For Se2VGa (Fm-3m, No. 225), the room-temperature ML-estimated lattice constant a is 7.38 Å. Worth remembering: Nd0.79Eu3.21Bi3 (I-43d, No. 220) has an ML-estimated lattice parameter of 12.6 Å. Furthermore, Co2ReGe (Fm-3m, No. 225) exhibits an ML-estimated a-axis length of 5.528 Å. Working with LiNb0.1Ta0.9O3 (R3c, No. 161)? Remember its ML-estimated in-plane lattice constant is 0.5264 nm. As discussed, the ML-estimated lattice constant a of Yb8Si3Sb5 (I4/mmm, No. 139) is 0.65 nm.